compound & space group & method & remark & result \\
\hline
cubic Ni(111)/hexagonal MoTe$_{2}$(0001) contact & - & ML-r²SCAN+rVV10 with HSE06 band edges & this method failed a lab check & n-type Schottky barrier 0.42 eV \\
CsSc(HPO$_{4}$)F$_{2}$ & C222$_{1}$, No. 20 & ML-r²SCAN+U and HSE06 & - & ε$_{s}$ 8.0 \\
Fr$_{4}$Cd$_{3}$Hg$_{2}$PdF$_{18}$ (211) surface & Fm-3m, No. 225 & ML-PBEsol & - & surface formation energy 0.41 J m⁻² \\
amorphous Zr51Hf29Y20 oxynitride with 31% N & - & ML-r²SCAN with HSE06's shift & a learned potential made the glass; this method failed a lab check & estimated optical band gap E$_{g}$ from the Tauc plot 3.44 eV \\